# Properties predicted by machine learning for real and hypothetical materials (not first-principles results)

La4V5Si4Te22 (space group P-1) by ML-r2SCAN+U and HSE06 → electronic permittivity 10.5
TlTaTeO6 (space group P312) by ML-DFT-HSE06 → electronic permittivity 3.75
Cs5OBrCl2 (space group Immm) by ML-DFT-HSE06 → electronic permittivity 2.59
SnVO3 (space group P4mm) by ML-HSE06, on the structure from r2SCAN → electronic permittivity 5.30
Mg2TiGeO6 (space group R3) by ML-DFT-HSE06 → electronic permittivity 3.93
ZnAl3HfN5 (space group P2221) by ML-DFT-r2SCAN → electronic permittivity 5.13
CsSc(SeO3)2 (space group P63mc) by ML-DFT-r2SCAN → electronic permittivity 3.09
NaCsO (space group R-3m) by ML-DFT-r2SCAN → electronic permittivity by r2SCAN 3.54
Li3LaAs2 (space group Pmn21) by ML-DFT-HSE06 → electronic permittivity 9.5
FeTi3Sb2(PO4)6 (space group R3) by ML-DFT-HSE06 → electronic permittivity 3.45
BaSrBiInO6 (space group Pc) by ML-r2SCAN and HSE06 → electronic permittivity 4.45
PbNi7Ta16O48 (space group P-1) by ML-r2SCAN+U and HSE06 → electronic permittivity 4.82
Ba7Nb3O15 (space group P1) by ML-DFT-HSE06 → electronic permittivity 3.83
BaB2Si2O8 (space group C2/c) by ML-DFT-HSE06 → electronic permittivity 2.69
Cs2NaAlP2 (space group Ibam) by ML-DFT-r2SCAN → electronic permittivity by r2SCAN 5.59
Na3MoO5 (space group I4/m) by ML-DFT-r2SCAN → electronic permittivity by r2SCAN 2.65
CaB2O4 (space group C2/c) by ML-DFT (LDA) → electronic permittivity 2.93
AgZnIrF6 (space group P-31c) by ML-DFT-HSE06 → electronic permittivity 2.53
RbKH2Cl4 (space group I422) by ML-DFT-HSE06 → electronic permittivity 2.38
Ca5SrMg2Si4O16 (space group P3m1) by ML-DFT-r2SCAN → electronic permittivity by r2SCAN 3.00
Bi6MoO12 (space group R-3) by ML-DFT-r2SCAN → electronic permittivity by r2SCAN 6.62
CuScS2 (space group P63mc) by ML-r2SCAN and r2SCAN+rVV10 → electronic permittivity 9.0
AgInTeSe (space group I212121) by ML-DFT-r2SCAN → electronic permittivity by r2SCAN 9.2
Bi2O2Se (space group P-1) by ML-DFT-HSE06 → electronic permittivity 8.2